Surrogate-model predictions

Compound & Method & Work of interfacial separation [J/m2] \\
\hline
LaNi$_{2}$ (110)/ScS (100) interface & estimated r2SCAN+rVV10 & 1.7 \\